hexagonal Sr6Pd5Sn (P-6) by ML-r²SCAN => predicted bandgap energy 0.0 eV
BiTaO4 (010) (Pnna) covered by RbLuO2 (10-14) (R-3m) by ML-r²SCAN+rVV10 (remark: this method failed a lab check) => work of separation per unit area 1.0 J/m2